Rough figures, taken from calculations and perturbed at random

Compound, Symmetry, Case, Theory, Remark, Result
sapphire (aluminium oxide), -, Ca atom occupying an Al lattice site paired with an Al vacancy defect, approximate HSE, Ca_Al–v_Al(0) can rearrange into a lower defect; Ca_Al–v_Al can rearrange into a lower defect; v_Al can rearrange into a lower defect, binding energy (positive if they attract) (between neutral defects) 1.53 eV
monoclinic HfO2, P21/c, Ca on Hf's site next to W on Hf's site, approximate HSE, the host may rearrange around Ca_Hf–W_Hf(+2), transition level above valence band (+2/0) 0.73 eV
wurtzite gallium(III) nitride, -, Al atom occupying a Ga lattice site paired with a Cd atom occupying a Ga lattice site, approximate HSE, -, binding energy (positive if they attract) (between neutral defects) 0.39 eV
zinc(II) selenide (ZnSe), "F-43m, No. 216", "interstitial C (C_{i}) diffusion, zinc-blende, charge state 0, unpaired electrons: 2", approximate HSE, "If the spin changes on the way, to 0 unpaired electrons, the barrier in r2SCAN could be as low as 0.99 eV; If the spin changes on the way, to 0 unpaired electrons, the barrier in HSE06 could be as low as 0.88 eV; In r2SCAN, in the smaller cell, this record's own spin lies at only 0.86 eV at the highest saddle of the path with 0 unpaired electrons", migration barrier (in all three dimensions) 1.25 eV
titania (TiO2), "I41/amd, No. 141", "interstitial Ag (Ag_{i}) diffusion, anatase, charge state +2, unpaired electrons: 1", approximate HSE, -, migration barrier (in all three dimensions) 1.3 eV
carbon (C), "Fd-3m, No. 227", "interstitial He (He_{i}) diffusion, diamond-cubic, charge state 0", approximate r²SCAN, -, migration barrier (in all three dimensions) 1.9 eV
cuprite (dicopper oxide), -, Cl atom occupying an O lattice site paired with an O vacancy defect, approximate HSE, -, binding energy (positive if they attract) (Fermi level at mid-gap) 0.32 eV
monoclinic zirconium oxide, "P21/c, No. 14", Nb atom occupying a Zr lattice site paired with a F interstitial, approximate HSE, Nb_Zr–F_i can rearrange into a lower defect, transition level above valence band (-1/-2) 4.28 eV
wurtzite beryllia, -, F atom occupying an O lattice site paired with an O vacancy defect, approximate HSE, -, binding energy (positive if they attract) (Fermi level at the valence band's top) -1.21 eV
α-germanium, -, Bi substitutional paired with a Ga substitutional, approximate HSE, -, binding energy (positive if they attract) (between neutral defects) 1.25 eV
bixbyite scandium(III) oxide, -, Mg atom occupying a Sc lattice site, approximate HSE, the host may rearrange around Mg_Sc(+1), transition level above valence band (+1/0) 0.61 eV
ordered In0.5Ga0.5As, "P-4m2, No. 115", "interstitial vanadium diffusion, ordered zinc-blende, charge state +2, unpaired electrons: 3", approximate r²SCAN, -, migration barrier (within the (0 0 1) plane) 0.8 eV
4H-SiC, P63mc, Mg on Si's site next to Mg on Si's site, approximate HSE, Mg_Si–Mg_Si can rearrange into a lower defect, binding energy (positive if they attract) (Mg_Si(-1) + Mg_Si(0) → Mg_Si–Mg_Si(-1)) 0.36 eV
A-type lanthanum(III) oxide, -, N atom occupying an O lattice site paired with a N atom occupying an O lattice site, approximate HSE, the host may rearrange around N_O(+2); the host may rearrange around N_O(+1); a level of N_O–N_O may be missing, binding energy (positive if they attract) (N_O(+1) + N_O(+2) → N_O–N_O(+3)) 4.34 eV
wurtzite zinc(II) oxide, "P63mc, No. 186", F atom occupying an O lattice site paired with a Sn atom occupying a Zn lattice site, approximate HSE, -, transition level above valence band (+3/+1) 1.86 eV
zinc-blende gallium(III) phosphide, "F-43m, No. 216", S atom occupying a P lattice site paired with a P vacancy defect, approximate HSE, the host may rearrange around S_P–v_P(0); S_P–v_P can rearrange into a lower defect; v_P can rearrange into a lower defect, binding energy (positive if they attract) (S_P(+1) + v_P(-1) → S_P–v_P(0)) 0.24 eV
monoclinic gallia, -, Cl atom occupying an O lattice site paired with a Li atom occupying a Ga lattice site, approximate HSE, -, binding energy (positive if they attract) (Cl_O(+1) + Li_Ga(-2) → Cl_O–Li_Ga(-1)) 1.99 eV
alpha-quartz germanium oxide, "P3121, No. 152", N atom occupying an O lattice site paired with a Si atom occupying a Ge lattice site, approximate HSE, -, binding energy (positive if they attract) (Fermi level at mid-gap) -0.43 eV
ordered Hf0.5Zr0.5O2, "Pc, No. 7", "C atom occupying an O lattice site paired with a La atom occupying a Zr lattice site, ordered mixed crystal", approximate HSE, -, transition level below conduction band (-1/-3) 1.86 eV
InGaZnO4, P2/m, "Si on Ga's site next to interstitial O, an ordered alloy", approximate HSE, -, transition level above valence band (+1/-1) 1.92 eV
wurtzite aluminium nitride, -, Ga atom occupying an Al lattice site paired with a Zn atom occupying an Al lattice site, approximate HSE, -, binding energy (positive if they attract) (Ga_Al(0) + Zn_Al(0) → Ga_Al–Zn_Al(0)) -0.09 eV
beta-trisilicon tetranitride, "P63/m, No. 176", O atom occupying a N lattice site paired with an O atom occupying a N lattice site, approximate HSE, -, binding energy (positive if they attract) (Fermi level at the valence band's top) -0.49 eV
strontium titanium oxide (SrTiO3), "I4/mcm, No. 140", "interstitial Na (Na_{i}) diffusion, tetragonal, charge state +1", approximate r²SCAN, -, migration barrier (in all three dimensions) 0.79 eV
zinc-blende indium(III) phosphide, "F-43m, No. 216", N atom occupying a P lattice site paired with a H interstitial, approximate HSE, -, binding energy (positive if they attract) (N_P(0) + H_i(+1) → N_P–H_i(+1)) 1.2 eV